| Formula | Method | Remark | Work of separation [J/m²] |
|---|---|---|---|
| NbAs (001) on top of Te2SO7 (010) | ML-r2SCAN+rVV10 | this method failed a lab check | 1.83 |